Estimates, from a fitted model

For each compound: ML-estimated thermal conductivity κ [W/(cm K)]; ML-estimated temperature of fusion [kelvin]; ML-estimated Debye temperature [K]; ML-estimated Youngs modulus [GPa]
Ca3In2As4: 0.019 1500 260 72
CoBiSO: 0.042 1200 240 94
Si0.99Ag2Ge0.01S3: 0.0025 1000 220 42.8
Cu$_{3}$NbS$_{3.5}$Se$_{0.5}$: 0.028 1400 290 65
SrB$_{2}$Se$_{4}$: 0.019 1100 230 43.9
CdCoP$_{2}$: 0.12 1100 360 135
ClBr (Cmc21): 0.013 210 130 11.6
CsGeNbS5: 0.009 1100 220 37.5